Estimates for ideal, clean interfaces

Compound; Method; Remark; Result
I4/mcm Cr5B3(112)/I4/mcm Ta2Si(101) interface; estimated r²SCAN+rVV10; -; work per unit area to separate the interface into two free surfaces 5.02 J m-2
Fm-3m Al(100) on Fd-3m LuRh2(110); estimated r²SCAN+rVV10; -; work per unit area to separate the interface into two free surfaces 4.23 J m-2
P-42_1c Pd4S(100)/P6_3/mmc Ru(10-10) interface; estimated r²SCAN+rVV10; -; work per unit area to separate the interface into two free surfaces 4.1 J m-2
Fm-3m NbC(100)/I4/mmm TaNi2(001) interface; estimated r²SCAN+rVV10; -; work per unit area to separate the interface into two free surfaces 4.25 J m-2
Ag(001) on TiAl-ended Ti3AlC(111) (antiperovskite structure); estimated r²SCAN+rVV10; this method has passed no lab check, and failed one on pairs that react; reversible work per unit area to separate the interface into two free surfaces 2.83 J m-2
Ag(111)/B-terminated ScB2(0001) (aluminium diboride type) stack; estimated r²SCAN+rVV10; this method has passed no lab check, and failed one on pairs that react; reversible work per unit area to separate the interface into two free surfaces 2.86 J m-2
Zn(0001)/Mg-terminated MgB2(0001) (aluminium diboride type) stack; estimated r²SCAN+rVV10; this method has passed no lab check, and failed one on pairs that react; reversible work per unit area to separate the interface into two free surfaces 1.78 J m-2
Pm-3m RuAl(100)/P6_3/mmc PtSb(10-11) interface; estimated r²SCAN+rVV10; -; work per unit area to separate the interface into two free surfaces 4.2 J m-2
Fm-3m Pb(111) on I4/mcm Hf2Si(101); estimated r²SCAN+rVV10; -; work per unit area to separate the interface into two free surfaces 2.11 J m-2
Fm-3m PbS(110) on F-43m GaAs(110); estimated r²SCAN+rVV10; -; work per unit area to separate the interface into two free surfaces 0.9 J m-2
P6_3/mmc Sr(0001)/Fm-3m Rh(110) interface; estimated r²SCAN+rVV10; -; work per unit area to separate the interface into two free surfaces 3.04 J m-2
I4/mmm La2BiO2(103)/P4_2/mnm RuO2(110) interface; estimated r²SCAN+rVV10; -; work per unit area to separate the interface into two free surfaces 2 J m-2